ML estimates for real and hypothetical materials

P63/mmc Ho(10-10) on P3121 GeO2(10-10) | ML-r²SCAN+rVV10 with HSE06 band edges (remark: this method failed a lab check; 4f levels left out) | electron barrier 0.3 eV
Cmcm CaAg(010) on Fd-3m Ge(100) | ML-r²SCAN+rVV10 with HSE06 band edges (remark: this method failed a lab check) | electron barrier 0.6 eV
Fm-3m CoSi2(111) on P-4m2 CdZnTe2(001) [zincblende (100)] | ML-r²SCAN+rVV10 with HSE06 band edges (remark: this method failed a lab check) | electron barrier 0.9 eV
cubic NdCd(100)/tetragonal PrOCl(001) contact | ML-r²SCAN+rVV10 with HSE06 band edges (remark: this method failed a lab check; 4f levels left out) | electron barrier 0.9 eV
cubic LiTl(110)/tetragonal LaCuOS(101) contact | ML-r²SCAN+rVV10 with HSE06 band edges (remark: this method failed a lab check) | electron barrier 1.4 eV
I4/mmm MoSi2(101) on Cmc21 ZrGeTe4(010) | ML-r²SCAN+rVV10 with HSE06 band edges (remark: this method failed a lab check) | electron barrier 0.4 eV
cubic Fe(110)/tetragonal CuBSe2(110) contact | ML-r²SCAN+rVV10 with HSE06 band edges (remark: this method failed a lab check) | electron barrier 1.3 eV
cubic Pd(100)/monoclinic ZnV2O6(10-1) contact | ML-r²SCAN+rVV10 with HSE06 band edges (remark: this method failed a lab check) | electron barrier 0.8 eV
cubic YB6(111)/trigonal MgCl2(0001) contact | ML-r²SCAN+rVV10 with HSE06 band edges (remark: this method failed a lab check) | electron barrier 1.8 eV
Pm-3m ErMg(111) on Fm-3m ScN(100) | ML-r²SCAN+rVV10 with HSE06 band edges (remark: this method failed a lab check; 4f levels left out) | electron barrier -0.1 eV
tetragonal MoSi2(001)/cubic KZnF3(100) contact | ML-r²SCAN+rVV10 with HSE06 band edges (remark: this method failed a lab check) | electron barrier 2.3 eV
cubic VH2(110)/cubic LiF(100) contact | ML-r²SCAN+rVV10 with HSE06 band edges (remark: this method failed a lab check) | electron barrier 4.9 eV
tetragonal Ni3P(110)/cubic BeTe(100) contact | ML-r²SCAN+rVV10 with HSE06 band edges (remark: this method failed a lab check) | electron barrier 1.9 eV
TaN(11-20) [P-6m2]/cubic GeS(111) contact | ML-r²SCAN+rVV10 with HSE06 band edges (remark: this method failed a lab check) | electron barrier 0.4 eV
cubic YPd3(100)/tetragonal Ba2SnO4(001) contact, lattice match 2 | ML-r²SCAN+rVV10 with HSE06 band edges (remark: this method failed a lab check) | electron barrier 0.9 eV
cubic FeRh(110)/rhombohedral SrNiF6(11-20) contact | ML-r²SCAN+rVV10 with HSE06 band edges (remark: this method failed a lab check) | electron barrier 0.6 eV